Machine-learning estimates, not calculations

Calculations on substitutional Cd on the Hf sublattice next to interstitial Li in monoclinic HfO2 with ML-estimated HSE06 yield a complex binding energy, Cd_Hf(-1) + Li_i(+1) → Cd_Hf–Li_i(0) of 0.73 eV. With ML-HSE06, we obtain for B on the Mg site next to a C_i interstitial in rock-salt MgO a fixed-charge binding energy for B_Mg(+1) + C_i(0) → B_Mg–C_i(+1) of 3.16 eV. With ML-predicted HSE06, we obtain for an extra, interstitial iron atom paired with interstitial oxygen in 3C-SiC (remark: shallow levels aren't counted) a +1/0 transition level relative to the CBM (downward) of 0.22 eV. With ML-estimated HSE06, we obtain for the Cu_i-Li_i pair in bixbyite In2O3 (Ia-3) a binding energy of the complex formed via Cu_i(+2) + Li_i(+1) → Cu_i–Li_i(+3) of -0.53 eV. With ML-predicted r2SCAN, we obtain for the -1 state of mobile interstitial F in TiO2 (anatase) a diffusion barrier of 0.54 eV. With ML-predicted HSE06, we obtain for Ba substituting for Zr in the first coordination shell of one In atom in place of a host Hf atom in HfZrO4 (Pc) (an ordered alloy) (remark: shallow levels aren't counted) a CBM-referenced depth of ε(-1/-3) of 3.74 eV. With ML-HSE06, we obtain for the Sr-on-Si substitution adjacent to La occupying one Hf site in hafnon, HfSiO4 (remark: shallow levels aren't counted) a -1/-2 level, VBM-referenced of 2.37 eV. With ML-predicted HSE06, we obtain for the first-neighbour pair formed by Be occupying one Al site and the O_i defect in α-Al2O3 (remark: shallow levels aren't counted) a E(-1/-3) − E_VBM of 4.81 eV. Calculations on interstitial Hf, q = 0 in Ge (Fd-3m) (diamond-cubic) with ML-estimated r2SCAN yield a diffusion barrier of 1.76 eV. With estimated HSE06, we obtain for Fe at an interstitial site in the first coordination shell of interstitial Fe in A-type La2O3 (remark: shallow levels aren't counted) a position of the +3/+2 level above the VBM of 2.37 eV. Calculations on a single F interstitial immediately neighbouring a single H interstitial in c-BN with estimated HSE06 yield an energy lowering upon pairing, F_i(-1) + H_i(-1) → F_i–H_i(-2) of -0.1 eV. Calculations on the 1NN complex of the Li_Ga substitutional defect with a vacant Ga site in wurtzite GaN with surrogate HSE06 yield a binding energy for E_F pinned at the conduction band's bottom of -2.25 eV. Calculations on a zirconium atom occupying a silicon site beside a strontium atom occupying a silicon site in alpha-quartz SiO2 with ML-estimated HSE06 yield a fixed-charge binding energy for Sr_Si(+2) + Zr_Si(0) → Sr_Si–Zr_Si(+2) of 0.71 eV. With ML-predicted HSE06, we obtain for a nearest-neighbor pair of a S_Se substitution and magnesium in place of one tungsten atom in 2H-WSe2 (P63/mmc) a binding energy (positive if they attract) (Fermi level at the valence band's top) of 0.53 eV. Calculations on Te hopping via vacancies in ZnO (P63mc) (wurtzite, on O's site, paired with a vacancy of O, charge 0) with estimated r2SCAN yield a hopping barrier for long-range diffusion of 2.84 eV. With estimated r2SCAN, we obtain for Fe(Si) diffusing via V(Si), q = -1 in silicon a kinetic barrier to long-range diffusion of 1.29 eV. Calculations on the As-on-Zn substitution next to the Mn_i defect in InGaZnO4 (P2/m) (an ordered alloy) with ML-predicted HSE06 (remark: shallow levels aren't counted) yield a ε(+2/+1) − E_V of 2.34 eV. With ML-estimated HSE06, we obtain for a single Cd atom replacing Ca adjacent to a single Cd atom replacing Ca in fluorite CaF2 a stabilization energy of the pair in Cd_Ca(0) + Cd_Ca(+1) → Cd_Ca–Cd_Ca(+1) of 0.37 eV. Calculations on Si on the Be sublattice in the first coordination shell of an extra Cu atom between lattice sites in bromellite (BeO) with ML-predicted HSE06 yield a neutral complex dissociation energy of 1.96 eV. Calculations on Ca on Ga's site next to Ca on Ga's site in zinc-blende GaAs (F-43m) with ML-HSE06 yield a binding energy (Fermi level at the conduction band's bottom) of -0.4 eV. With ML-predicted HSE06, we obtain for the Zr_Si-H_i pair in β-Si3N4 (P63/m) a binding energy (positive if they attract) (Zr_Si(-2) + H_i(-1) → Zr_Si–H_i(-3)) of -0.15 eV. With ML-estimated r2SCAN, we obtain for vacancy-mediated Sc_Si (V_Si partner) in TiSi2 (C54) a migration enthalpy of 1.55 eV. With surrogate HSE06, we obtain for substitutional Si on the Ga site directly beside P substituting for In in In0.5Ga0.5As, with In and Ga in alternate (001) planes (the real alloy is mostly random) a charge-conserving binding energy for P_In(+2) + Si_Ga(+1) → P_In–Si_Ga(+3) of -0.52 eV. With ML-predicted HSE06, we obtain for Si replacing a Zn atom beside F substituting for Se in zinc-blende ZnSe a binding energy for F_Se(+1) + Si_Zn(0) → F_Se–Si_Zn(+1) of 1.42 eV. With ML-estimated HSE06, we obtain for an extra, interstitial H atom beside substitutional I on the O sublattice in argutite (GeO2) a fixed-charge binding energy (q = +3) of -0.55 eV. With estimated HSE06, we obtain for the N_O substitutional defect in the first coordination shell of W substituting for Zr in monoclinic ZrO2 a binding energy (positive if they attract) (N_O(-1) + W_Zr(+2) → N_O–W_Zr(+1)) of 1.28 eV. Calculations on nitrogen migration by the vacancy mechanism in LiTaO3 (R3c) (rhombohedral, on O's site, paired with a vacancy of O, charge -1) with ML-predicted HSE06 yield an energy barrier for diffusion (excluding formation) of 3.42 eV. With ML-estimated HSE06, we obtain for As on P's site next to Ba on Ga's site in zinc-blende GaP (remark: shallow levels aren't counted) a (0/-1) level measured from the valence band maximum of 0.66 eV. With ML-estimated HSE06, we obtain for the Ti-on-La substitution as a nearest neighbour of a vacancy on the Al sublattice in rhombohedral perovskite LaAlO3 a binding energy associated with Ti_La(-1) + v_Al(-3) → Ti_La–v_Al(-4) of -0.16 eV. With surrogate HSE06, we obtain for the nearest-neighbour configuration of one Te atom in place of a host N atom and substitutional Mo on the Si site in Si2N2O (Cmc21) (remark: shallow levels aren't counted) a ε(0/-1) referenced to the valence band edge of 4.99 eV. With ML-HSE06, we obtain for a complex of B substituting for Zn and C at a Zn site in zinc-blende ZnTe an equilibrium binding energy at mid-gap of 0.42 eV. Calculations on Nb on Ga's site next to Ta on Ga's site in β-Ga2O3 with ML-estimated HSE06 (remark: shallow levels aren't counted) yield a +2/+1 thermodynamic level (from VBM) of 3.33 eV.